Estimates, from a fitted model

For each compound: ML-estimated band gap [eV]; ML-estimated point of fusion [K]; ML-estimated formation enthalpy [eV/atom]; ML-estimated mean atomic volume [Å³]
NiO0.2S2.8Zr 0.9 1500 -1.30 17.72
NaBaCO3F 6.2 1300 -2.61 15.05
RbInBr4 3.8 640 -1.40 36.9
Si16H8Br2N2S2 2.0 720 -0.22 18.21
K1.6Cs0.4MoO4 4.7 1100 -2.23 19.03
LiCdFe0.1B0.9O3 3.4 1400 -2.13 10.91
Sr2YSbO6 4.1 2500 -3.03 14.04
SrHf0.25Zr0.75O3 5.4 2800 -3.68 13.78
BaHg0.98Cd0.02HfS4 2.4 1400 -1.55 25.6
Ba3LuScBi2Se9 1.2 1500 -1.58 29.1
NaAlS2 4.3 1300 -1.47 22.0
Bi1.96Ca0.04Se3 0.40 1000 -0.32 28.4
K4Au9(RbS3)4 2.1 850 -0.69 27.0
Ti0.1Zr1.76CuS4 1.1 1600 -1.50 20.3
Sr2Gd0.06Y0.94SbO6 4.2 2400 -3.04 14.08
RbAgZrSe3 1.2 1200 -1.22 26.6
Cu2Ge0.75Sn0.25Se3 0.9 960 -0.30 22.1
LiSb0.95As0.05Se2 0.74 910 -0.67 23.5
Sr3Cd2Ge2Se8S 2.3 1200 -1.20 26.9
CuH6N1.98Cl2O0.02 3.1 470 -0.50 11.02
CoSb2O3F2 3.0 1000 -1.76 14.98
Li4.9Cr0.1TeO6 3.2 1300 -2.01 9.15
CaW3TeS6 0.9 1600 -0.95 20.5
Mg1.85Pt0.15Si 0.66 1300 -0.29 19.60